Machine-learning estimates, not calculations

At the surrogate r²SCAN+rVV10 level, P6_3/m Ti3Se4(10-10) on Pm-3m ScF3(110) (remark: this method failed a lab check: work of separation) shows a work of separation (WoS) of 0.8 J m-2.

According to surrogate r²SCAN+rVV10, P-3m1 BaMg2P2(0001) on P63mc MgTe(10-10) has a work of separation (WoS) of 0.9 J m-2.

At the surrogate r²SCAN+rVV10 level, Fm-3m Al(110) on P-3m1 Ag2F(01-11) shows a work of separation (WoS) of 2.2 J m-2.

At the surrogate r²SCAN+rVV10 level, Pnma LaBO3(100) on Cmcm Ca3VN3(001) shows a work of separation (WoS) of 1.3 J m-2.

At the surrogate r²SCAN+rVV10 level, Im-3m Cr(100) on P6_3/mmc AgCoO2(0001) (remark: this method failed a lab check: work of separation) shows a work of separation (WoS) of 2.2 J m-2.

At the surrogate r²SCAN+rVV10 level, Cmcm ScGe(001) on P4/mmm TiAl(001) shows a work of separation (WoS) of 3.3 J m-2.

According to surrogate r²SCAN+rVV10, Cmcm NaAlF4(010) on P2/c ScTaO4(110) has a work of separation (WoS) of 1.1 J m-2.

According to surrogate r²SCAN+rVV10, P4/mmm MnIr(110) on P6/mmm YbSi2(10-11) has a work of separation (WoS) of 3.8 J m-2.

According to surrogate r²SCAN+rVV10, R-3m Bi(01-15) on P63/mmc Na3P(10-10) (remark: this method failed a lab check: work of separation) has a work of separation (WoS) of 0.5 J m-2.

According to surrogate r²SCAN+rVV10, P6_3/mmc NiAs(10-11) on R3m InSe(0001) (remark: this method failed a lab check: work of separation) has a work of separation (WoS) of 0.7 J m-2.

At the surrogate r²SCAN+rVV10 level, Cmmm Ta5B6(010) on P4/mmm CoPt(001) shows a work of separation (WoS) of 5.8 J m-2.

According to surrogate r²SCAN+rVV10, P6_3/mcm Nb5N6(10-12) on Pm-3m TbZn(110) has a work of separation (WoS) of 2.8 J m-2.